Estimates, from a fitted model

For each compound: ML-estimated bulk modulus [GPa]; ML-estimated atomic volume [Å^3]; ML-estimated total thermal conductivity [W/(m K)]; ML-estimated heat of formation [eV/atom]
Ti0.962Al0.9144Ga0.1016W0.022 | 110 16.3 24.0 -0.41
Mo5Ti | 230 15.6 84 -0.10
Zn2Os2O7 | 190 10.9 5.8 -1.34
NiAsO | 140 12.3 20.5 -0.83
Na2Te4Ir | 29 29 3.50 -0.52
SrFe(CO3)2 | 90 11.6 2.95 -2.04
HoAlSb2 | 66 27 15.1 -0.70
Fe5Pt3 | 180 13.6 34.5 -0.18
Y0.6AgAl0.4O2 | 140 13.8 4.25 -2.38
Na6CrCl9 | 23 23 1.17 -1.92
Co4Ru2O9 | 170 10.3 5.2 -1.26
FeP2O4 (Fd-3m) | 61 12.9 3.16 -1.89
Sb5.4Te1.6Mo3 (Im-3m) | 110 22 4.21 -0.16
Sr(FeC3)4 | 130 10.5 12.0 0.13
Ag3AuO2 | 75 17.1 2.02 -0.16
Ta0.9W0.1 | 210 17.9 41.3 -0.03